Estimates, from a fitted model

For each compound: ML-estimated static dielectric constant; ML-estimated fusion temperature [kelvins]; ML-estimated Young modulus [GPa]
LaGaS2O: 20.4 1500 99
Dy$_{0.9}$Er$_{0.1}$Br$_{3}$: 7.3 1100 23.5
Fe$_{2}$W$_{3}$O$_{8}$: 14.6 1700 164
BaV0.4Ta0.6Te2N: 17.5 1400 47.0
GeCl$_{3.84}$O$_{0.16}$: 3.76 270 11.4
Au$_{1.9}$Sc$_{0.1}$Ti$_{2}$O$_{7}$: 21.0 1400 141
Li$_{3}$Cu$_{3}$HBr$_{0.2}$Cl$_{7.8}$O: 6.4 620 29.0
monoclinic Ag$_{2}$CuSiO$_{4}$ (space group Pc): 8.6 1200 60
Ca$_{3}$LaNb$_{3}$O$_{12}$: 34.1 1800 162
K$_{4}$TiF$_{8}$: 8.0 950 40.0
Cr0.2Hg2W0.8O4: 16.2 940 53
GdSiBeHO$_{5}$: 10.5 1600 172
ErHSeO5: 9.7 1100 93
AgTa$_{0.3}$Nb$_{0.7}$O$_{3}$: 314 1500 167
GaF$_{2}$: 9.1 670 43.1
SbPSe: 30.3 760 42.0
Pb0.25Sr0.75GeTeO6: 11.6 1600 126
MnNdGaO4: 15.5 1800 161
YC$_{2}$I$_{2}$N$_{3}$: 6.3 800 24.9
Cu$_{1.513}$Ag$_{0.267}$S: 13.9 1100 64
RbEr(SeO$_{4}$)$_{2}$: 8.2 1100 54
KErSb4O12: 11.5 1700 143
Sr$_{2}$DyNb$_{0.9}$Ta$_{0.1}$Ce$_{0.018}$O$_{6.04}$: 28.8 2600 187
Nd3Ho5O12: 17.5 2500 175
Pt$_{0.2}$Te$_{0.8}$O: 18.3 1000 69
HfCoO3: 17.8 2100 211
AgCaN: 17.5 1400 114
AuGeKO$_{4}$: 7.0 1100 57
PbHf$_{0.63}$Ti$_{0.37}$O$_{3}$: 240 1600 123
NbTl$_{0.0003}$V$_{0.006}$Cu$_{0.0067}$BiO$_{4.022}$: 51 1400 111
NaCo2SbO6: 9.8 1500 116
AgBiMoCrO$_{8}$: 24.2 1000 76